A fitted model's guesses for real and hypothetical materials (not calculations)

- Nb8Ga3Sn8Rh (C2/m, no. 12): ML-r²SCAN ρλ along the worst axis 46.5 ×10⁻¹⁶ Ω m²
- LaNi4Al (Cmmm, no. 65): ML-r²SCAN ρλ along the worst axis 20.2 ×10⁻¹⁶ Ω m²
- Ba2CaRh (Cmcm, no. 63): ML-r2SCAN+rVV10 ρλ along the worst axis 41.3 ×10⁻¹⁶ Ω m²
- Ca3ZnAl2 (P-3m1): ML-r²SCAN ρλ along the worst axis 14.8 ×10⁻¹⁶ Ω m²
- Sr2Pd2Zn15 (P-1, no. 2): ML-r²SCAN ρλ along the worst axis 19.5 ×10⁻¹⁶ Ω m²
- Zr2Ti4Zn3N3 (C2/c, no. 15): ML-r²SCAN ρλ along the worst axis 37.4 ×10⁻¹⁶ Ω m²
- Zr5Ge2Sn (I4/mmm, no. 139): ML-r²SCAN ρλ along the worst axis 20.9 ×10⁻¹⁶ Ω m²
- PtIr2Si2 (Cm, no. 8): ML-r²SCAN ρλ along the worst axis 23.6 ×10⁻¹⁶ Ω m²